Properties predicted by machine learning (not first-principles results):

| compound | space group | method | reflectance at 450 nm [%] |
|---|---|---|---|
| Y3Mg3Zn4SnSe | P3m1 | ML-r2SCAN meta-GGA | 51 |